- amorphous Si74Sc15Ta6Ti5 oxynitride with 37% N: an ML model of a learned potential density 3.21 g/cm³
- Zn2GaAsO6 in C2/c: ML-DFT-r2SCAN hole mass 3.4 m_e